Estimated by a model fitted to DFT

Task: estimate the estimated HSE result for migration of the Cl_N–V_N pair in orthorhombic disilicon dinitride oxide (Si2N2O) (space group Cmc21) (orthorhombic, +3 charge state).
Answer: migration barrier 4.63 eV

Task: estimate the ML-HSE result for Mo migration by the interstitial mechanism in HfSiO4 (space group I41/amd) (zircon-type, charge +4).
Answer: migration barrier 1.13 eV